ML estimates for known or invented materials

[ML-r²SCAN+rVV10] orthorhombic SiSe2 (010) on top of trigonal BaSb2O6 (11-20) (remark: this method failed a lab check): work per unit area to separate the interface into two free surfaces = 0.3 J m⁻²
[ML-DFT-r2SCAN] InAsO4 (space group P-1), neutral In vacancy, In-rich: formation energy = 10.0 eV
[ML-DFT-r2SCAN] Ho2Er3Cl6F9 (space group R32), (10-14) surface, from the bulk band edges (remark: 4f levels left out): ionization potential (IP) = 8.3 eV
[ML-r²SCAN with HSE06 band edges] InGaAs2 (001)/ZrGa interface (remark: this method failed a lab check): ΦBn = -0.1 eV
[ML-RPBE] Hf3ZrTi8Ge12 (hafnium zirconium titanium germanide) (space group Amm2), (001) surface plane: N adsorption energy (RPBE) = -0.5 eV
[ML-DFT-r2SCAN] YPaO4 (yttrium protactinium oxide) (space group I41/amd), (100) surface plane: ionization potential (IP) = 6.6 eV
[ML-r²SCAN+rVV10] amorphous Sn0.41Zn0.35Si0.17Hf0.07Ox (remark: a learned potential made the glass): E_form = -2.1 eV/atom
[ML-DFT-r2SCAN] GdFeSi (gadolinium iron silicide) (space group Pnma): plasma frequency = 1.8 eV
[ML-DFT-r2SCAN] Ta9Mn7In3Ni5Ag4 (space group P63mc), (21-30) surface plane: surface energy = 2.1 J m⁻²
[ML-r²SCAN+rVV10] two-layer In2TeS2 slab (remark: this method failed a lab check): energy per unit area required to separate the layers = 0.27 J m⁻²
[ML-DFT-r2SCAN] amorphous Hf62Co19Al13Zr6 oxide (remark: a learned potential made the glass): static dielectric constant ε0 = 18
[ML-DFT-HSE06] PdSc4Ge3O14 (space group R-3m): predicted band gap = 3.8 eV
[ML-r²SCAN+rVV10] Be2GeC2 (space group P-4m2), (100) surface plane: ionization potential (IP) = 4.4 eV
[ML-r²SCAN+rVV10] Sc-Mg-In compound Sc3MgIn (space group Cmcm), (010) surface plane: surface energy = 1.3 J m⁻²
[ML-DFT-r2SCAN] Zr6AuC4 (zirconium gold carbide) (space group Cmcm): predicted band gap = 0.0 eV
[ML-r²SCAN+rVV10] Zn2AlAsSe2 (space group C222), T = 300 K: monoisotopic lattice thermal conductivity = 13 W m⁻¹ K⁻¹
[ML-r²SCAN+rVV10] CaSbO3 (space group R3), (10-17) surface plane: surface energy = 0.7 J m⁻²
[ML-DFT-r2SCAN] La-Ag-Zn compound La3Ag4Zn2 (space group C2/m), (010) surface plane: surface energy = 1.0 J m⁻²
[ML-DFT-r2SCAN] amorphous Al53Y38Sc9 oxide (remark: a learned potential made the glass): E_form = -3.4 eV/atom
[ML-DFT-HSE06] Sr2MgGe4B2O14 (space group C222): clamped-ion dielectric permittivity ε(∞) = 2.9
[ML-DFT-r2SCAN] Sr-Mg-Pt-Sn compound Sr2MgPt4Sn3 (space group P-4m2): E_form = -0.9 eV/atom
[ML-DFT-r2SCAN] Ru10N9 (space group Amm2), (051) surface: adsorption energy E_ads of F at the r2SCAN level = -0.8 eV
[ML-r²SCAN+rVV10] Ag2ZnSnSeS3 (space group Cm) (remark: without LO-TO splitting): highest Γ-point phonon frequency = 343 cm-1
[ML-DFT-r2SCAN] HfZnAsN (space group Pmmn): εs = 31